Estimates, from a fitted model

For each compound: ML-estimated melting point T_m [K]; ML-estimated enthalpy of formation from the elements [eV/atom]
HoSe<sub>0.99</sub>O<sub>0.01</sub> = 2417 -2.07
K<sub>0.39</sub>Cs<sub>0.61</sub>Cl = 890 -2.28
Na2Bi6Mo3PbO21 = 1118 -1.64
K3Bi2F9 = 926 -2.69
Co<sub>3</sub>ScCs<sub>6</sub>Cl<sub>15</sub> = 852 -1.93
Pt3Si = 1560 -0.59
TeOBr2 = 412 -0.67
Li2Au = 920 -0.40
Pb<sub>9</sub>Ir<sub>8</sub>Sm<sub>26</sub> = 1437 -0.72
Pd<sub>8</sub>Hf = 1849 -0.42
EuB<sub>2</sub>Ru<sub>3</sub> = 2130 -0.39
Sb<sub>0.4</sub>Bi<sub>0.6</sub> = 653 -0.03
Ga<sub>0.1</sub>Mg<sub>0.9</sub>C<sub>2</sub> = 1227 0.28
LaPSe<sub>4</sub> = 1222 -1.09
PrCs<sub>3</sub>Br<sub>6</sub> = 1035 -2.18
MgN<sub>0.6</sub>P<sub>0.4</sub>O<sub>3</sub> = 997 -2.05
LaMn4Te8 = 1283 -0.68
AgVS<sub>3</sub> = 1069 -0.64
AsSBr = 473 -0.34
KSbAs<sub>2</sub>Se<sub>6</sub> = 711 -0.38
Ir<sub>7</sub>B<sub>3</sub> = 1805 -0.17
AgAs6Ir3 = 1490 -0.36
rhodium tribromide (RhBr<sub>3</sub>) = 730 -0.59
In<sub>2</sub>GeBi<sub>2</sub>F<sub>16</sub> = 864 -2.52